Surrogate-model predictions for possibly hypothetical materials (not calculations)

We ran ML-r²SCAN+rVV10 on cubic InAs(110) deposited on orthorhombic SrIn2O4(100) (remark: this method failed a lab check) and found that its work of separation W_sep is 1.20 J m⁻².